Neural-network predictions for possibly hypothetical materials:

With ML-DFT (r2SCAN), we obtain for Co2Al (I4/mmm) an absorptive part ε2 of the interband dielectric function averaged from 800 to 2500 nm of 20.7.
Calculations on Y2ScAl3AgGe2 (P-62m) with ML-DFT (r2SCAN) yield an absorptive part ε2 of the interband dielectric function averaged from 800 to 2500 nm of 27.3.
Calculations on Sn4Ag3Zn (I4/mmm) with ML-DFT (r2SCAN) yield an absorptive part ε2 of the interband dielectric function averaged from 800 to 2500 nm of 57.3.
With ML-DFT (r2SCAN), we obtain for HfMn6Sn6 (P6/mmm) an absorptive part ε2 of the interband dielectric function averaged from 800 to 2500 nm of 43.5.
With ML-DFT (r2SCAN), we obtain for YScAgGe (F-43m) an absorptive part ε2 of the interband dielectric function averaged from 800 to 2500 nm of 22.0.
Calculations on Hf2MgSb2S4N7 (C2/m) with ML-r²SCAN+rVV10 yield an absorptive part ε2 of the interband dielectric function averaged from 800 to 2500 nm of 1.2.
Calculations on Mg48Zn16Si7Ru (Immm) with ML-DFT (r2SCAN) yield an absorptive part ε2 of the interband dielectric function averaged from 800 to 2500 nm of 61.9.
Calculations on Ca3Sc9Sn2 (Immm) with ML-DFT (r2SCAN) yield an absorptive part ε2 of the interband dielectric function averaged from 800 to 2500 nm of 32.4.